# ML estimates for possibly hypothetical materials (not simulated directly)

Q: What does ML-r2SCAN+rVV10 give for the hexagonal CdSe(0001)A/MgS(100) interface (remark: this method failed a lab check)?
A: The work per unit area to separate the interface into two free surfaces is 0.43 J/m2.

Q: What does ML-r2SCAN+rVV10 give for GdYVSO8 [P1]?
A: The bulk modulus B0 is 132 GPa.

Q: What does ML-r2SCAN+U give for the (011) face of Cl2F4K2Mo [C2/m] (from the bulk band edges)?
A: The ionization energy is 5.99 eV.

Task: estimate the ML-DD-RSH-CAM with spin-orbit coupling result for O12Tm4Zr3 [P-1] (remark: 4f levels left out).
Answer: estimated band-gap energy 7.25 eV